Values estimated by a neural network (not simulated directly)

Compound & Symmetry & System & Method & Remark & Defect formation energy at the valence band maximum (q = +2) [eV] \\
\hline
MgSO$_{3}$ & Pnma & vanadium substitutional on magnesium, growth conditions giving the lowest defect formation energy & ML-r2SCAN with HSE06 band edges & further charges may be stable & -1.75 \\
HgTe & F$\bar{4}$3m & mercury vacancy (VHg), growth conditions giving the lowest defect formation energy & ML-r2SCAN with HSE06 band edges & further charges may be stable & 1.42 \\